Properties predicted by machine learning for possibly hypothetical materials (not simulated directly)

Q: What does ML-r²SCAN give for a-Sc22.3Al14.6Y6O42.2N14.8 (remark: a learned potential made the glass)?
A: The formation energy is -2.9 eV/atom.

Q: What does ML-r²SCAN give for amorphous Sb84Mg16 oxide (remark: a learned potential made the glass)?
A: The formation energy is -2.0 eV/atom.